# Neural-network predictions for possibly hypothetical materials

With ML-r2SCAN, we obtain for orthorhombic MgAl₃ (#63) a reflectance (550 nm) of 89 %.
Calculations on CuAgRhF6 (P312) with ML-r2SCAN shifted to the HSE06 gap yield a refractive index at 589 nm of 1.9.
Calculations on orthorhombic ordered YSn₀.₅Si₀.₅ (#63) with ML-r2SCAN yield a universal anisotropy index of 0.7.
With ML-r2SCAN+rVV10, we obtain for monoclinic Rb₂Bi₈Se₁₃ (#12) a Young's modulus of 40 GPa.
With ML-r2SCAN, we obtain for tetragonal Sr₂MgPt₄Si₃ (#115) a reflectance (dip in reflectance) of 38 %.
With ML-r2SCAN with HSE06 band edges, we obtain for cadmium on the silicon site in monoclinic CdSiO₃ (#15) (in the growth limit that most favours this defect) (remark: further charges may be stable) a formation energy with Fermi level at valence band top (charge +2) of 3.2 eV.
With ML-r2SCAN, we obtain for rhombohedral HgAg₆O₈ (#148) a wavelength (dip in reflectance) of 586 nm.
Calculations on cubic MgIrPtRh (#216) with ML-r2SCAN yield a colour CIELAB (L*) of 87.
Calculations on rhombohedral PbMnI₂ (#160) with ML-r2SCAN+rVV10 shifted to the HSE06 gap yield a predicted onset above band gap of 0.33 eV.
Calculations on orthorhombic La₃S (#62) with ML-r2SCAN yield a vibrational free energy (50 K) of 18 meV/atom.
Calculations on tetragonal YbTl₂O₄Br (#123) (absolute temperature 300 K) with ML-r2SCAN yield a lattice thermal conductivity of 5 W/(m K).
Calculations on tetragonal NdHS (#129) with ML-r2SCAN shifted to the HSE06 gap yield a refractive index at long wavelengths of 2.6.